These calculated values have been blurred a little, so none is exact.

Result for N on As's site next to Te on As's site in zinc-blende GaAs (F-43m), approximate DFT-HSE06 level, binding energy for neutral pair from neutral constituents (> 0 is attractive): -0.4 eV.
Here the binding energy for neutral pair from neutral constituents (> 0 is attractive) for a defect pair of a P substitutional and an Au substitutional in Si is given by approximate DFT-HSE06 as 1.5 eV.
Based on approximate DFT-HSE06, the binding energy for neutral pair from neutral constituents (> 0 is attractive) for a defect pair of S substituting for N and Mg substituting for Al in AlN is estimated at about 5.7 eV.
The approximate DFT-HSE06 functional places the binding energy for neutral pair from neutral constituents (> 0 is attractive) for a defect pair of Li substituting for Be and F substituting for O in alpha-BeO at about 8.6 eV.
Our approximate DFT-HSE06 estimate of the binding energy for neutral pair from neutral constituents (> 0 is attractive) for a defect pair of Ti substituting for Hf and Ga substituting for Hf in HfZrO4 (#7, ordered alloy) is 0.64 eV.
Within approximate DFT-HSE06, the binding energy for neutral pair from neutral constituents (> 0 is attractive) for a defect pair of P substituting for Si and C substituting for Si in beta-Si3N4 (#176) comes to 2.3 eV.
For a defect pair of Hf substituting for Si and C substituting for Si in β-Si3N4, the approximate DFT-HSE06 binding energy for neutral pair from neutral constituents (> 0 is attractive) is 0.90 eV.
Approximate DFT-HSE06 predicts the binding energy for neutral pair from neutral constituents (> 0 is attractive) for Cl on O's site next to Ge on Al's site in α-Al2O3 (R-3c) to be 4.10 eV.
We consider a defect pair of Y substituting for Hf and Sc substituting for Hf in baddeleyite-type HfO2, for which the approximate DFT-HSE06 binding energy for neutral pair from neutral constituents (> 0 is attractive) is 1.45 eV.
For a system consisting of a defect pair of Cr at an interstitial site and a C substitutional in Si, the approximate DFT-HSE06 binding energy for neutral pair from neutral constituents (> 0 is attractive) is 0.3 eV.
In the case of C on Si's site next to interstitial F in zinc-blende SiGe (F-43m, an ordered alloy) (remark: the host may rearrange around C_Si–F_i(0); C_Si(0) can rearrange into a lower defect; F_i can rearrange into a lower defect), the binding energy for neutral pair from neutral constituents (> 0 is attractive) from approximate DFT-HSE06 is about 0.71 eV.
Using approximate DFT-HSE06, we find that the binding energy for neutral pair from neutral constituents (> 0 is attractive) for a defect pair of Si substituting for Hf and La substituting for Hf in HfZrO4 (#7, ordered alloy) is 0.51 eV.
Approximate DFT-HSE06 binding energy for neutral pair from neutral constituents (> 0 is attractive) for a defect pair of a missing Zn atom and a Ga antisite on the Zn site in InGaZnO4 (#10, ordered alloy) (remark: the host may rearrange around v_Zn(0)): about 2.30 eV.
For Ge on Y's site next to interstitial H in cubic Y2O3 (Ia-3), approximate DFT-HSE06 gives the binding energy for neutral pair from neutral constituents (> 0 is attractive) as about 3.10 eV.
Approximate DFT-HSE06 binding energy for neutral pair from neutral constituents (> 0 is attractive) for a defect pair of Mg substituting for Al and Ga substituting for Al in sapphire (Al2O3): -0.07 eV.
The binding energy for neutral pair from neutral constituents (> 0 is attractive) that approximate DFT-HSE06 assigns to a defect pair of Si substituting for Ga and Mg substituting for Ga in GaAs is about 2.52 eV.
For Al on Y's site next to Si on Y's site in cubic Y2O3 (Ia-3), the approximate DFT-HSE06 binding energy for neutral pair from neutral constituents (> 0 is attractive) is about 1.12 eV.
We consider a defect pair of H at an interstitial site and C substituting for O in ferroelectric orthorhombic HfO2, for which the approximate DFT-HSE06 binding energy for neutral pair from neutral constituents (> 0 is attractive) is about 3.5 eV.
